Values estimated by a neural network:

ML-HSE run on tetragonal SmBi2O4I (P4/mmm) finished: electronic permittivity = 5.75
ML-r2SCAN+rVV10 run on amorphous Sn7P7Se86 (at.%) (remark: a learned potential made the glass) finished: formation energy = 0.00 eV/atom
ML-r²SCAN run on hexagonal Sc3Hf2N (P6_3/mmc) finished: formation energy = -0.65 eV/atom
an ML model of a dielectric-dependent hybrid + spin-orbit coupling run on NaTa0.25Sb0.75O3/BiAl0.25Sc0.75O3 on AgNbO3(001) (remark: this method failed a lab check) finished: electron barrier from the first layer into the second = 0.78 eV
ML-HSE run on SrSiAs2 (I-42d) finished: electronic permittivity = 9.3
ML-r²SCAN run on trigonal SrPtSbO6 (P312), (0001) surface finished: work function = 3.83 eV
ML-r2SCAN+rVV10 with HSE06 band edges run on Ir(100) [Fm-3m]/Cs2ZrCl6(110) [Fm-3m] stack, lattice match 2 (remark: this method failed a lab check) finished: electron barrier = 1.20 eV
ML-r²SCAN run on 3C-SiC(001) with a Ca5Si3 overlayer finished: interface energy = 1.57 J/m²
ML-HSE06 + spin-orbit coupling run on interface of AlAs0.0625P0.9375 with GaP, pseudomorphic on GaAs(110) (remark: this method failed a lab check) finished: electron barrier from the first layer into the second = 0.29 eV
ML-r²SCAN run on amorphous (TeO2)0.868(Bi2O3)0.058(SiO2)0.074 (remark: a learned potential made the glass) finished: static dielectric constant = 21.9
ML-HSE06 + spin-orbit coupling run on interface of In0.25Ga0.75As with GaAs0.75Sb0.25, pseudomorphic on Ge(110) (remark: this method failed a lab check) finished: electron barrier from the first layer into the second = 0.24 eV
ML-r²SCAN run on hexagonal Ti2Ni12MoRu (P-6) finished: shear modulus = 97 GPa